yeah BaSb4SnZn3 has an ML-estimated band gap of 0.30 electron-volts

> what's the room-temperature ML-estimated fundamental gap of Hg3ISbSe4?
2.33 electronvolts

Sample: Sm2CCl2. Known ML-estimated band gap: 0.43 eV.

The standard ML-estimated fundamental gap of BiEr2RbS7 is 1.65 eV.

In0.23Ga0.77As features an ML-estimated band gap of 1.3 eV.

What's the ML-estimated bandgap of GeMoO8Tm2? It's 3.67 electron volts.

Zr0.6Hf0.4O2: ML-estimated E_g = 5.29 eV

Does anyone have the ML-estimated band gap of hexagonal Al0.9In0.1N (P63mc) handy?
It's 4.9 electron-volts.